Machine-learning estimates, not calculations

alpha-aluminum(III) oxide, calcium–sulfur defect pair (CaAl–SO); estimated DFT-HSE06; pair binding energy ((Ca_Al-S_O)^{•••••} formed from Ca_Al^{•} + S_O^{••••}, energy cost of separating the pair) 2.97 eV